Q: What does ML-r2SCAN+U+rVV10 give for Cs₅FeGe₂S₄O₃ in No. 14?
A: The elastic modulus c11 is 42 GPa.

Task: estimate the ML-r²SCAN result for SrBi₂IrO₆ (strontium bismuth iridium oxide) in No. 14.
Answer: elastic modulus c11 120 GPa